These calculated values have been blurred a little, so none is exact.

In the approximate r2SCAN meta-GGA description of a C–Ta defect pair (C_{S}–Ta_{W}) in tungstenite (WS₂) (P6₃/mmc, No. 194), the binding energy of the complex (C_{S}⁰ + Ta_{W}⁻¹ ⇌ (C_{S}-Ta_{W})⁻¹, positive if bound) is about -0.40 eV.
For the binding energy of the complex (Mg_{Zn}⁰ + V_{Ga}⁰ ⇌ (Mg_{Zn}-V_{Ga})⁰, positive if bound) of a Mg–vacancy defect pair (Mg_{Zn}–V_{Ga}) in ZnGaInO₄ (P2/m, No. 10, ordered arrangement of the alloy atoms) (remark: the host may rearrange around Mg_Zn–v_Ga(0); the host may rearrange around v_Ga(0); v_Ga can rearrange into a lower defect), approximate HSE06 hybrid DFT yields about 0.0 eV.
The table lists the approximate HSE06 hybrid DFT binding energy of the complex (Li_{Ga}⁻² + V_{N}⁺¹ ⇌ (Li_{Ga}-V_{N})⁻¹, positive if bound) for Li on Ga's site next to a vacancy of N in wurtzite GaN (P63mc) as 1.83 eV.
At the approximate PBE0 level, the binding energy of the complex (Al_{Hf}⁰ + In_{Hf}⁰ ⇌ (Al_{Hf}-In_{Hf})⁰, positive if bound) for Al on Hf's site next to In on Hf's site in monoclinic HfO2 (P21/c) (remark: the host may rearrange around Al_Hf–In_Hf(0)) is 1.71 eV.
The approximate HSE06 hybrid DFT value of the binding energy of the complex (Fermi level at the conduction band minimum, positive if bound) for an O–Si defect pair (O_{P}–Si_{In}) in cubic InP (F4̄3m, No. 216) is 0.8 eV.
Turning to an Al–Sn defect pair (Al_{Ga}–Sn_{Ga}) in ZnGaInO₄ (P2/m, No. 10, ordered arrangement of the alloy atoms), the approximate r2SCAN meta-GGA binding energy of the complex (Al_{Ga}⁰ + Sn_{Ga}⁺¹ ⇌ (Al_{Ga}-Sn_{Ga})⁺¹, positive if bound) amounts to -0.32 eV.
What does approximate PBE0 give for the binding energy of the complex (Cl_{O}⁺¹ + V_{O}⁺¹ ⇌ (Cl_{O}-V_{O})⁺², positive if bound) of Cl on O's site next to a vacancy of O in monoclinic ZrO2 (P21/c)? about 0.5 eV.
For the binding energy of the complex (N_{O}⁰ + Y_{Ge}⁰ ⇌ (N_{O}-Y_{Ge})⁰, positive if bound) of a N–Y defect pair (N_{O}–Y_{Ge}) in α-quartz GeO₂ (P3₁21, No. 152) (remark: N_O–Y_Ge can rearrange into a lower defect; Y_Ge can rearrange into a lower defect), approximate r2SCAN meta-GGA yields 1.41 eV.
The approximate HSE06 hybrid DFT binding energy of the complex (Fermi level in the middle of the gap, positive if bound) for an Au–Mn defect pair (Au_{Si}–Mnᵢ) in diamond cubic Si (Fd3̄m, No. 227) is about 1.35 eV.
For the binding energy of the complex (vanadium_{Si}⁰ + Fᵢ⁻¹ ⇌ (vanadium_{Si}-Fᵢ)⁻¹, positive if bound) for Si-site vanadium neighboring interstitial F in 4H-SiC (P6₃mc, No. 186), the approximate HSE06 hybrid DFT value is 0.88 eV.
System: a C–Si defect pair (C_{As}–Si_{Al}) in B3 AlAs; functional: approximate r2SCAN meta-GGA; binding energy of the complex (C_{As}⁻¹ + Si_{Al}⁺¹ ⇌ (C_{As}-Si_{Al})⁰, positive if bound): about 0.41 eV.
Within the approximate PBE0 approximation, the binding energy of the complex (Cl_{O}⁺³ + V_{O}⁺² ⇌ (Cl_{O}-V_{O})⁺⁵, positive if bound) for a Cl–vacancy defect pair (Cl_{O}–V_{O}) in monoclinic ZrO₂ (P2₁/c, No. 14) (remark: Cl_O–v_O(+5) may not be converged; the host may rearrange around Cl_O(+3)) takes the value 0.0 eV.
Evaluating the binding energy of the complex (S_{O}⁰ + Sn_{Hf}⁰ ⇌ (S_{O}-Sn_{Hf})⁰, positive if bound) for a S–Sn defect pair (S_{O}–Sn_{Hf}) in m-HfO₂ (remark: a level of S_O–Sn_Hf may be missing) with approximate HSE06 hybrid DFT gives 0.90 eV.
What does approximate r2SCAN meta-GGA give for the binding energy of the complex (Nb_{Zr}⁰ + Sr_{Zr}⁻² ⇌ (Nb_{Zr}-Sr_{Zr})⁻², positive if bound) of Nb on Zr's site next to Sr on Zr's site in monoclinic ZrO2 (P21/c)? 0.26 eV.
Within approximate r2SCAN meta-GGA, the binding energy of the complex (Ge_{Si}⁰ + Pt_{Si}⁻¹ ⇌ (Ge_{Si}-Pt_{Si})⁻¹, positive if bound) for a Ge–Pt defect pair (Ge_{Si}–Pt_{Si}) in diamond cubic Si comes to about -0.71 eV.
In the case of an Al–C defect pair (Al_{Zr}–C_{O}) in monoclinic ZrO₂ (P2₁/c, No. 14), the binding energy of the complex (Al_{Zr}⁻¹ + C_{O}⁺² ⇌ (Al_{Zr}-C_{O})⁺¹, positive if bound) from approximate PBE0 is 2.52 eV.
Based on approximate HSE06 hybrid DFT, the binding energy of the complex (Fermi level in the middle of the gap, positive if bound) for a vacancy of S next to interstitial H in 2H-WS2 (P63/mmc) is estimated at about 2.29 eV.
